{"compound": "BaMoO₄(112) on Cu₂ZnSiTe₄(110)", "method": "ML-r2SCAN+rVV10", "interface dipole barrier [eV]": -0.99}
{"compound": "trigonal SiO₂(101̄0) on Bi₂O₂S(021)", "method": "ML-r2SCAN+rVV10", "interface dipole barrier [eV]": 2.74}